Predictions of a model fitted to DFT for real and hypothetical materials (not first-principles results).

- S6 Te2 Zr1 (P4₂/m): ML-r²SCAN + spin-orbit coupling hole-band spin splitting 0.00 meV